Ge0.96875Si0.03125/Al0.25In0.75P, pseudomorphic on In0.4375Al0.5625As0.75P0.25(110) by ML-HSE06+SOC (remark: this method failed a lab check) → hole barrier from the first layer into the second 1.18 eV